Machine-learning estimates, not calculations

{"formula": "orthorhombic CaSc2O4(001) covered by rhombohedral PdCoO2(0001)", "xc": "surrogate r2SCAN+rVV10", "remark": "this method failed a lab check: work of separation", "work of separation (WoS) [J/m^2]": 2}